A fitted model's guesses for known or invented materials (not simulated directly)

[an ML model of a dielectric-dependent hybrid + spin-orbit coupling] Na0.5Ag0.5SbO3/KNbO3 on KTaO3(001) (remark: this method failed a lab check): barrier height for holes going from Na₀.₅Ag₀.₅SbO₃ to KNbO₃ = 0.53 eV
[ML-r²SCAN+rVV10 with HSE06 band edges] Cu(100) contact to ML α-In₂Se₃ (octahedral In down) (remark: this method failed a lab check): electron injection barrier = -0.44 eV
[an ML model of a dielectric-dependent hybrid + spin-orbit coupling] β-(InₓGa₁₋ₓ)₂O₃ (x = 0.125)/β-(AlₓGa₁₋ₓ)₂O₃ (x = 0.375) heterostructure on β-Al₁.₂₅Ga₀.₇₅O₃(2̄01) (remark: this method failed a lab check): barrier height for holes going from β-In₀.₂₅Ga₁.₇₅O₃ to β-Al₀.₇₅Ga₁.₂₅O₃ = 0.32 eV
[ML-DFT (r2SCAN)] SiO₂/HfO₂ (amorphous, oxide dipole layer with Al/Sr = 75/25) (remark: a learned potential made the glass; this method failed a lab check; the HfO2 is largely crystalline): change in threshold voltage = -0.286 V
[ML-DFT (r2SCAN)] TiZn₂ON₂ (space group P6₃mc): r2SCAN-BTE orientationally averaged lattice thermal conductivity at 300 K in the isotopically pure limit = 24.7 W/(m·K)
[ML-r²SCAN+rVV10] 80SnO₂·12ZnO·6GeO₂·2SiO₂ glass (remark: a learned potential made the glass): per-atom formation energy = -1.74 eV atom⁻¹
[ML-RPBE] Y₂MnBBi (space group C2/m), (203̄) facet: ΔE_H (RPBE) = -0.76 eV
[ML-hybrid DFT (HSE06)] TiCd₂O₄ (space group Fd3̄m): estimated band gap E_g = 3.99 eV
[ML-r²SCAN+rVV10] Zn2TeSe (space group I-42d): estimated band gap E_g = 1.77 eV
[ML-r²SCAN+rVV10 with HSE06 band edges] film of hexagonal Ta₂GaC(0001) on monoclinic As₂S₃(010) (remark: this method failed a lab check): electron injection barrier = 1.75 eV
[an ML model of a dielectric-dependent hybrid + spin-orbit coupling] β-Ga2O3/β-Al0.75In0.5Ga0.75O3 on β-Al0.75Ga1.25O3(−201) (remark: this method failed a lab check): barrier height for electrons going from β-Ga₂O₃ to β-Al₀.₇₅In₀.₅Ga₀.₇₅O₃ = 0.13 eV
[ML-DFT (r2SCAN)] V₃Ta₂LaO₁₄ (space group Ccc2) (remark: without LO-TO splitting): highest-frequency Γ mode without LO–TO splitting = 1048 cm^-1